Values estimated by a neural network for possibly hypothetical materials (not calculations).

compound	space group	case	method	remark	result
Si3N4	P31c	Al on Si's site	ML-r²SCAN with HSE06 band edges	further charges may be stable	transition level above valence band (0/-1) 1.0 eV
monoclinic potassium dichromate	P2_1/c	-	ML-r2SCAN	without LO-TO splitting	highest zone-center phonon frequency 1051 cm-1
Fe solute in Al at 750 K	-	-	ML-r2SCAN	-	free energy of segregation to grain boundaries -0.3 eV
triclinic Dy2CuGe4O12	P-1	-	ML-r2SCAN	-	shear modulus 44 GPa
monoclinic Ba4WN4I2	P2_1/m	-	ML-r²SCAN+rVV10	-	formation energy -1.5 eV/atom
Li2PoO3	R-3c	-	ML-HSE06	-	estimated band gap 3.7 eV
largely disordered CdCr gate electrode on a-Al2O3	-	-	ML-r2SCAN	a learned potential made the glass	unrelaxed work of separation 1.2 J/m²
monoclinic C4H4ClCsN2O3	P2_1/c	(111) face, from the bulk band edges	ML-HSE06	-	ionization energy 6.9 eV
monoclinic C11H13N3O3	P2_1	(100) face	ML-r²SCAN+rVV10	-	surface energy 0.1 J/m2
trigonal IrIn3Sn4	P-3m1	(0001) face	ML-r2SCAN	-	work function 4.2 eV
trigonal BaZn2SbAs	P-3m1	-	ML-HSE06	-	estimated band gap 0.0 eV
Bi2TeSe5	P-1	-	ML-r2SCAN	-	hole mass 0.7 m_e
orthorhombic Y3Ni2Al9	Immm	-	ML-r2SCAN	-	bulk modulus 94 GPa
orthorhombic RhBe2Al4	Cmcm	-	ML-r2SCAN	-	plasma frequency 4.5 eV
CaTi0.5Ge0.5O3/Ba0.5Pb0.5TiO3 on NdGaO3(001)	-	-	an ML model of a dielectric-dependent hybrid + SOC	this method failed a lab check	hole barrier from the first layer into the second -1.5 eV
XeF2(101)/hexagonal GaN(10-10) heterojunction	-	-	ML-r²SCAN+rVV10 with HSE06 band edges	-	valence offset (film less substrate) -1.2 eV
Mg2CdCa3P4	P-3m1	(0001) surface	ML-RPBE	-	adsorption energy of C by RPBE 4.3 eV
tetragonal Y2Rh3CuSi4	P-4m2	(211) face	ML-r2SCAN	-	adsorption energy of CO by r2SCAN -1.7 eV
YZn/Ge(001) contact	-	-	ML-r²SCAN with HSE06 band edges	this method failed a lab check	electron barrier 0.3 eV
amorphous Nb35Ga35Ta30 oxide	-	-	ML-r²SCAN+rVV10	a learned potential made the glass	density 5.5 g/cm³
interface of CaSnO3 with La0.5Bi0.5ScO3 on a (001) KTaO3 substrate	-	-	an ML model of a dielectric-dependent hybrid + SOC	this method failed a lab check	hole barrier from the first layer into the second -1.7 eV
monoclinic zirconium oxide phosphate	C2/m	(20-1) face, from the bulk band edges	ML-r2SCAN	-	ionization energy 8.4 eV
monoclinic BaNiSc	C2/m	-	ML-r2SCAN	-	estimated band gap 0.0 eV
pyrochlore Lu2Mn2O7	-	-	ML-r²SCAN+U and HSE06	-	electronic permittivity 6.1